According to ML-r²SCAN, amorphous (Ga<sub>2</sub>O<sub>3</sub>)<sub>0.57</sub>(Nb<sub>2</sub>O<sub>5</sub>)<sub>0.22</sub>(Al<sub>2</sub>O<sub>3</sub>)<sub>0.21</sub> (remark: a learned potential made the glass) has a static relative permittivity ε<sub>r</sub> of 13.

According to ML-r2SCAN+rVV10 with HSE06 band edges, a P4/mmm TaRu(101)/I4<sub>1</sub>/amd ScPO<sub>4</sub>(110) Schottky contact (remark: this method failed a lab check) has an n-type barrier height of 1.7 eV.

At the ML-HSE06 + SOC level, In<sub>x</sub>Al<sub>1−x</sub>As (x = 0.75)/InAs<sub>1−x</sub>P<sub>x</sub> (x = 0.8125), (001) orientation, at the in-plane lattice constant of Zn<sub>0.125</sub>Cd<sub>0.875</sub>Se (remark: this method failed a lab check) shows a valence band offset ΔE<sub>v</sub> (positive if lower in InAs<sub>0.1875</sub>P<sub>0.8125</sub>) of 0.2 eV.

At the ML-r2SCAN+rVV10 level, I4<sub>1</sub>/amd Mo<sub>2</sub>N(100) grown on Fm-3m PbTe(100) (remark: this method failed a lab check) shows a work of separation of 1.6 J/m2.

At the ML-HSE06 level, the point defect S<sub>F</sub> in hexagonal YF<sub>3</sub> (No. 176) (remark: further charges may be stable) shows a trap level E<sub>t</sub> − E<sub>v</sub> (+1/0) of 4.0 eV.

At the ML-r2SCAN+rVV10 level, I4/mmm K<sub>2</sub>MgH<sub>4</sub>(001) grown on P6<sub>3</sub>mc ZnO(11-20) (remark: this method failed a lab check) shows a work of separation of 1.2 J/m2.

According to ML-r²SCAN, Li3Gd(BS3)2 (P21/c) (at 300 K) has a κ<sub>L</sub> (isotopically pure) of 1.1 W/(m K).

At the ML-r²SCAN level, a neutral O vacancy in GaTlO2 (R-3m) (O-rich) shows a formation energy E<sub>f</sub> of 3.9 eV.